Estimated by a model fitted to DFT

surrogate DFT (r2SCAN) gives interstitial Hf diffusion in zinc-blende ZnTe (q = 0) a migration barrier of 1.36 eV.

surrogate DFT (r2SCAN) gives interstitial vanadium diffusion in bulk 2H-MoS₂ (q = +1) a migration barrier of 1.1 eV.

ML-predicted DFT (r2SCAN) gives Cr migration by the interstitial mechanism in HfO2 in Pca21 (polar orthorhombic, charge +1) a migration barrier of 2.57 eV.

estimated DFT (r2SCAN) gives Ge migration by the interstitial mechanism in CaF2 in Fm-3m (fluorite-type, charge +4) a migration barrier of 2.45 eV.

surrogate hybrid DFT (HSE06) predicts that the B–vacancy pair moving on the Si sublattice in diamond-cubic Si (q = -2) has a migration barrier of 2.3 eV.

estimated DFT (r2SCAN) predicts that interstitial Ta diffusion in tetragonal SnO (q = +3) has a migration barrier of 1.16 eV.

ML-hybrid DFT (HSE06) gives Mn migration by the interstitial mechanism in ZrO2 in P21/c (monoclinic, charge +1) a migration barrier of 2.77 eV.

ML-estimated hybrid DFT (HSE06) gives interstitial vanadium diffusion in zinc-blende BAs (q = 0) a migration barrier of 2.5 eV.

ML-estimated DFT (r2SCAN) gives interstitial Fe diffusion in bixbyite Sc₂O₃ (q = +3) a migration barrier of 1.46 eV.

ML-predicted hybrid DFT (HSE06) predicts that vanadium migration by the interstitial mechanism in ZnO in P63mc (wurtzite, charge +5) has a migration barrier of 1.64 eV.

ML-predicted hybrid DFT (HSE06) gives interstitial Sc diffusion in rhombohedral LiTaO₃ (q = +3) a migration barrier of 2.66 eV.

ML-predicted hybrid DFT (HSE06) predicts that the Cl–vacancy pair moving on the N sublattice in wurtzite GaN (q = +1) has a migration barrier of 4.47 eV.

estimated DFT (r2SCAN) gives Ge migration by the interstitial mechanism in AlAs in F-43m (zinc-blende, charge 0) a migration barrier of 0.78 eV.

surrogate hybrid DFT (HSE06) predicts that interstitial Ta diffusion in ordered ferroelectric Hf₀.₅Zr₀.₅O₂ (q = 0) has a migration barrier of 1.96 eV.

ML-estimated DFT (r2SCAN) predicts that interstitial In diffusion in garnet Y₃Al₅O₁₂ (q = +1) has a migration barrier of 0.82 eV.

surrogate hybrid DFT (HSE06) gives Mo migration by the interstitial mechanism in TiO2 in P42/mnm (rutile, charge +6) a migration barrier of 1.36 eV.

ML-predicted DFT (r2SCAN) predicts that the Br–vacancy pair moving on the Nb sublattice in bcc Nb has a migration barrier of 1.12 eV.

ML-predicted DFT (r2SCAN) predicts that interstitial N diffusion in tetragonal SrTiO₃ (q = -3) has a migration barrier of 1.74 eV.

estimated DFT (r2SCAN) gives P migration by the vacancy mechanism in Ti in P63/mmc (hcp, on Ti's site, paired with a vacancy of Ti) a migration barrier of 1.24 eV.

ML-predicted DFT (r2SCAN) gives the In–vacancy pair moving on the Zr sublattice in rock-salt ZrN a migration barrier of 3.56 eV.

estimated DFT (r2SCAN) predicts that interstitial Mo diffusion in 4H-SiC (q = +3) has a migration barrier of 2.79 eV.

ML-hybrid DFT (HSE06) gives interstitial Zr diffusion in rhombohedral LaAlO₃ (q = +4) a migration barrier of 2.79 eV.

ML-estimated DFT (r2SCAN) gives the Mo–vacancy pair moving on the N sublattice in rock-salt TiN a migration barrier of 3.74 eV.

ML-predicted DFT (r2SCAN) predicts that vanadium migration by the interstitial mechanism in InP in F-43m (zinc-blende, charge +4) has a migration barrier of 1.9 eV.